Estimated by a model fitted to DFT

- ScTaO4 (010) with a CaTi2O4 (001) overlayer: ML-predicted r2SCAN+rVV10 (remark: this method failed a lab check: work of separation) separation work 1.65 J/m²
- HfGe2 (010) with a SrMg (100) overlayer: ML-predicted r2SCAN+rVV10 separation work 2.04 J/m²
- Mo2C (101) with an YH2 (111) overlayer: ML-predicted r2SCAN+rVV10 separation work 2.73 J/m²
- ilmenite-type CaSnO3 (0001) with a ThN (111) overlayer: ML-predicted r2SCAN+rVV10 (remark: this method failed a lab check: work of separation) separation work 3.68 J/m²
- P63/mmc Zn(0001) on Fd-3m YNi2(111): ML-predicted r2SCAN+rVV10 separation work 3.17 J/m²
- OsP2 (010) with an Au (110) overlayer: ML-predicted r2SCAN+rVV10 (remark: this method failed a lab check: work of separation) separation work 2.14 J/m²
- Fm-3m NaF(100) on I-42d AgInTe2(110): ML-predicted r2SCAN+rVV10 separation work 0.23 J/m²
- TaNi2 (001) with a HfH2 (101) overlayer: ML-predicted r2SCAN+rVV10 separation work 3.46 J/m²